| Compound | Space group | Case | Functional | Remark | (+1/0) thermodynamic transition level above the valence band edge [eV] |
|---|---|---|---|---|---|
| InSi4S | R-3m | interstitial S | ML-hybrid DFT (HSE06) | further charges may be stable | 0.23 |